{"formula": "Sn4GeTe2Pb3Se6", "sg": "No. 117", "xc": "ML-DFT-HSE06", "reflectance below the gap": 0.406}
{"formula": "Ga3RuO8", "sg": "No. 8", "xc": "ML-DFT-HSE06", "reflectance below the gap": 0.194}